Surrogate-model predictions

| crystal | method | work of separation [J/m²] |
|---|---|---|
| tetragonal MgH2(110)/cubic LiAlGe(110) | surrogate r²SCAN+rVV10 | 0.73 |